Machine-learning estimates, not calculations

crystal & space group & system & functional & remark & result \\
\hline
wurtzite AlN & - & As_N-Hf_Al complex & ML-predicted HSE06 & - & defect-pair binding energy for As_N(0) + Hf_Al(-1) → As_N–Hf_Al(-1) 0.75 eV \\
SnO & - & mobile interstitial S, q = -2, tetragonal & surrogate HSE06 & - & activation energy for migration 0.44 eV \\
CoSi2 & Fm-3m & Mn(Si) diffusing via V(Si), fluorite-type & estimated r2SCAN & - & rate-limiting migration barrier 1.86 eV \\
zinc-blende ZnSe & F-43m & nearest-neighbour pair of the C_i defect and the Se monovacancy & estimated HSE06 & - & binding energy (positive if they attract) (Fermi level at the conduction band's bottom) 1.11 eV \\
polar orthorhombic HfO2 & - & Pd interstitial in the +1 charge state & surrogate r2SCAN & - & activation energy for migration 1.7 eV \\
monoclinic ZrO2 & - & Al replacing a Zr atom next to interstitial N & estimated HSE06 & shallow levels aren't counted & transition level above valence band (+1/0) 2.52 eV \\
diamond-cubic Ge & - & first-neighbour pair formed by a single S atom replacing Ge and a single Te atom replacing Ge & ML-HSE06 & - & binding energy at E_F = mid-gap 1.39 eV \\
In0.5Ga0.5As, with In and Ga in alternate (001) planes (the real alloy is mostly random) & - & Sc on Ga's site next to Sr on In's site & estimated HSE06 & - & energy gain upon Sc_Ga(0) + Sr_In(-1) → Sc_Ga–Sr_In(-1) -0.08 eV \\
3C-SiC & - & nearest-neighbour configuration of a single Au atom replacing Si and Sc substituting for Si & surrogate HSE06 & - & fixed-charge binding energy for Au_Si(+1) + Sc_Si(0) → Au_Si–Sc_Si(+1) 0.38 eV \\
zinc-blende GaP & - & Se interstitial carrying total charge +2 & surrogate r2SCAN & - & diffusion barrier 1.36 eV \\
cuprite (Cu2O) & - & C_i defect paired with an interstitial H atom at nearest-neighbour distance & ML-HSE06 & - & binding energy (positive if they attract) (between neutral defects) 1.48 eV \\
diamond cubic silicon & - & complex formed by substitutional Sr and an interstitial vanadium atom & ML-HSE06 & shallow levels aren't counted & charge-state transition level (+2/+1) referenced to the VBM 0.17 eV \\
SiO2 & - & Ga_int in charge state +3, α-quartz & ML-predicted r2SCAN & - & activation energy for migration 0.19 eV \\
bixbyite Y2O3 & - & Be on Y's site next to Sc on Y's site & estimated HSE06 & - & fixed-charge binding energy for Be_Y(+1) + Sc_Y(0) → Be_Y–Sc_Y(+1) 0.37 eV \\
bixbyite In2O3 & Ia-3 & interstitial Cu next to interstitial In & ML-HSE06 & shallow levels aren't counted & +5/+4 level relative to the VBM 0.67 eV \\
C-type Sc2O3 & - & substitutional Te on the O site as a nearest neighbour of the B-on-Sc substitution & surrogate HSE06 & - & association energy for B_Sc(0) + Te_O(+4) → B_Sc–Te_O(+4) 2.98 eV \\
TiO2 & - & Mn_int, q = +1, anatase & ML-predicted r2SCAN & - & long-range migration barrier 1.06 eV \\
wurtzite BeO & - & S_O-Cu_i complex & ML-HSE06 & shallow levels aren't counted & (+3/+2) level measured from the valence band maximum 0.2 eV \\
zinc-blende boron arsenide & - & complex formed by a vanadium interstitial and an Y substitutional on B & ML-hybrid DFT (HSE06) & - & association energy (Fermi level at the conduction band minimum, positive = bound) 0.42 eV \\
Hf0.5Zr0.5O2 in hafnia's polar orthorhombic form, with Hf and Zr in alternate (001) planes & - & Fe occupying one Zr site directly beside a single Mg atom replacing Zr & estimated HSE06 & - & pair binding energy at total charge -5 -0.71 eV \\
2H-WSe2 & - & Cu at an interstitial site in the first coordination shell of interstitial Ni & ML-HSE06 & shallow levels aren't counted & transition level above valence band (+1/0) 1.21 eV \\
wurtzite GaN & P63mc & nearest-neighbor pair of interstitial Be and a F atom occupying a N site & estimated HSE06 & - & binding energy for F_N(0) + Be_i(+2) → F_N–Be_i(+2) 0.7 eV \\
θ-Al2O3 & - & complex of Co at an interstitial site and a vacancy on the Al sublattice at nearest-neighbour separation & ML-estimated HSE06 & - & pair binding energy for a Fermi level at mid-gap 3.52 eV \\
bulk 2H-WS2 & - & W monovacancy and the Cd_W substitutional defect side by side & surrogate HSE06 & - & charge-conserving binding energy for Cd_W(0) + v_W(0) → Cd_W–v_W(0) 1.85 eV \\